a-SnO₂-GeO₂-Al₂O₃ (molar ratio 62.8:32.5:4.7)
functional: ML-r²SCAN+rVV10
remark: a learned potential made the glass
formation energy E_f: -1.81 eV per atom

amorphous B39Si34P27 oxide
functional: ML-r²SCAN with HSE06's shift
remark: a learned potential made the glass; this method failed a lab check
predicted optical band gap E_g from the Tauc plot: 7.78 eV

a-Al₂O₃-ZrO₂-HfO₂-SiO₂ (molar ratio 43.9:30.2:14.4:11.5)
functional: ML-r²SCAN+rVV10
remark: a learned potential made the glass
mass density: 4.44 g/cm^3

AuVO₄(1 0 0) surface (I4₁/amd)
functional: an ML model of the study of adsorption in HSE06+D4 (starting from r²SCAN's structures)
energy of adsorption of OH from the D4-corrected HSE06 hybrid functional: 2.07 eV

La3ThAsPt2Rh2 (Cmce), (010) surface
functional: ML-RPBE
E_ads of CO (RPBE): -1.07 eV

Ga₂Ge₂AsTe (R3m)
functional: ML-HSE
high-frequency dielectric constant ε_∞: 11.0

ordered Mg₀.₂Hg₀.₄Zn₀.₄S (I4̄m2)
functional: ML-r²SCAN+rVV10
remark: without LO-TO splitting
maximum zone-center phonon frequency (no LO-TO splitting): 385 cm-1

junction between KNbO₃ and LaY₀.₅Al₀.₅O₃ grown on PrScO₃(001)
functional: an ML model of a dielectric-dependent hybrid + SOC
remark: this method failed a lab check
valence band step from LaAl₀.₅Y₀.₅O₃ to KNbO₃: 0.28 eV

LaZn₁₇Cu₃Rh (Cmcm)
functional: ML-r²SCAN
remark: without LO-TO splitting
maximum zone-center phonon frequency (no LO-TO splitting): 253 cm-1

Fe₅₉B₂₀Co₁₂Si₉ amorphous alloy
functional: ML-r²SCAN
remark: a learned potential made the glass
mass density: 7.16 g/cm^3

Ir₂FeAl(1 1 1) surface (Fm3̄m)
functional: ML-r²SCAN
work function: 4.49 eV

film of a-Sn₀.₉Zr₀.₁O₂ on 4H-SiC
functional: ML-r²SCAN with hybrid band edges
remark: a learned potential made the glass; this method failed a lab check
conduction band step from 4H-SiC to Sn₀.₉Zr₀.₁O₂: -1.83 eV

CsNb₆Se₈(101̄0) surface (P3̄)
functional: ML-RPBE
E_ads of OH (RPBE): -1.86 eV

CaGa₂H₂ (P3̄m1)
functional: ML-r²SCAN
predicted bandgap: 0.00 eV

Re6OsIr (Pmma), (001) surface
functional: an ML model of the study of adsorption in HSE06 (starting from r²SCAN's structures)
CO adsorption energy (HSE06): -2.17 eV

B₂Zr₃Cr₄(011̄2) surface (P3̄m1)
functional: ML-r²SCAN
work function: 3.73 eV

film of Ag₂O(110) on Sc₂Te₃(001)
functional: ML-r²SCAN+rVV10 with HSE06 band edges
valence band step from Sc₂Te₃ to Ag₂O: -1.02 eV

molybdenum containing dissolved zinc at 700 kelvin
functional: ML-r²SCAN
ΔG_seg at grain boundaries: -0.54 eV

SmAu₂Ga₉(1 0 3) surface (I4₁/amd)
functional: an ML model of the study of adsorption in HSE06+D4 (starting from r²SCAN's structures)
F adsorption energy (HSE06+D4): -1.44 eV

crystalline W3TaN4 on amorphous SiO2
functional: ML-r²SCAN
remark: a learned potential made the glass
work per unit area to separate the interface without relaxation: 0.57 J/m²

ZrTi₂Al₂(2 2 1) surface (P4/mbm)
functional: ML-r²SCAN
work function: 3.97 eV

Sn₂Te₂Se(1 0 0) surface (Cmc2₁)
functional: an ML model of the study of adsorption in HSE06 (starting from r²SCAN+rVV10's structures)
HSE06 adsorption energy of S: 0.56 eV

Sr2MgSbAs (Cmc21), temperature: 300
functional: ML-r²SCAN+rVV10
mean κ_lat at 300 K with no phonon–isotope scattering (r2SCAN phonon BTE): 2.53 W/mK

junction between In₀.₈₁₂₅Al₀.₁₂₅Ga₀.₀₆₂₅As and AlSb₀.₃₇₅As₀.₆₂₅ grown on InP(001)
functional: ML-HSE06 + SOC
remark: this method failed a lab check
conduction band step from In₀.₈₁₂₅Al₀.₁₂₅Ga₀.₀₆₂₅As to AlAs₀.₆₂₅Sb₀.₃₇₅: 0.82 eV

erythrite (Co₃(AsO₄)₂·8H₂O)
functional: ML-r²SCAN+U+rVV10
remark: without LO-TO splitting
maximum zone-center phonon frequency (no LO-TO splitting): 3680 cm-1

Li₂CaMnV₂O₈ (P3̄)
functional: ML-r²SCAN+U and HSE06
ε(0): 10.4

Y20Zn2In6CuRh3 (Pbam)
functional: ML-r²SCAN
compression modulus: 61 GPa

Cu₂HfI₆ (P1)
functional: ML-r²SCAN+rVV10
electron effective mass m*: 1.47 mₑ

Cd₈Hg₄Te₆S₃O₃ (P2₁2₁2)
functional: ML-r²SCAN+rVV10
predicted bandgap: 0.15 eV

CdSe0.5Te0.5/In0.5Ga0.5Sb on InP0.1875Sb0.8125(001)
functional: ML-HSE06 + SOC
remark: this method failed a lab check
conduction band step from CdSe₀.₅Te₀.₅ to In₀.₅Ga₀.₅Sb: -0.04 eV

Ra₂GdNbO₆ (Fm3̄m), gadolinium-on-niobium antisite, in the growth that favours it most
functional: ML-r²SCAN with HSE06 band edges
remark: further charges may be stable
defect formation energy E^f for a mid-gap Fermi level: -0.49 eV

carbon (P6₃/mmc), dilute oxygen on a lattice site
functional: ML-r²SCAN+rVV10
E_sol relative to the pure solute element: 3.23 eV